Sr5Ce4GaCu2Rh12 in Im-3m
functional: ML-HSE06
predicted band gap: 0.00 eV

CaZr20Nb6As27 in C2/m, neutral vacant arsenic site, As-rich chemical potentials
functional: ML-r2SCAN
formation energy: 2.52 eV

a-Sc0.5Tb0.5O1.09N0.27 in contact with GaN
functional: ML-r²SCAN with hybrid band edges
remark: a learned potential made the glass; this method failed a lab check; 4f levels left out
electron barrier: 1.21 eV

TiBe4 in I4/mmm, (213) slab
functional: ML-r2SCAN
work function: 4.26 eV

C17H15BrO3S in C2/c
functional: ML-r²SCAN+rVV10
mean electron effective mass: 6.6 electron masses

Cu3Ni2Ir8 in C2/m
functional: ML-r2SCAN
shear modulus: 127 GPa

Y6As3S4Br in Pnma
functional: ML-r2SCAN
hole mass: 0.63 m_e

Ta2H3 in R-3c, (11-20) slab
functional: ML-RPBE
adsorption energy of O by RPBE: -1.43 eV